Estimated by a model fitted to DFT

ML-HSE06 predicts that interstitial Hf next to interstitial N in monoclinic HfO2 in P21/c (remark: shallow levels aren't counted) has a transition level above valence band (+1/0) of 3.99 eV.
ML-HSE06 predicts that the N_{O}–Ag_{Zn} center in monoclinic InGaZnO₄ in P2/m (ordered mixed crystal) (remark: shallow levels aren't counted) has a transition level above valence band (-1/-2) of 2.71 eV.
estimated HSE06 gives the Liᵢ–Fe_{Sc} center in C-type Sc₂O₃ (remark: shallow levels aren't counted) a transition level above valence band (+1/0) of 2.79 eV.
ML-estimated r²SCAN predicts that N migration by the vacancy mechanism in GeO2 in P3121 (α-quartz, on O's site, paired with a vacancy of O, charge +3) has a migration barrier of 2.43 eV.
ML-HSE06 gives Sb on Al's site next to Ti on Al's site in alpha-Al2O3 in R-3c a binding energy (positive if they attract) (Fermi level at the valence band's top) of -0.78 eV.
ML-estimated r²SCAN predicts that diffusion of interstitial C in CdTe (q = 0) has a migration barrier of 0.72 eV.
surrogate HSE06 gives Ag migration by the interstitial mechanism in In2O3 in Ia-3 (bixbyite, charge +2) a migration barrier of 0.82 eV.
ML-predicted HSE06 gives diffusion of interstitial Re in 4H-SiC in P6₃mc (q = +1) a migration barrier of 2.99 eV.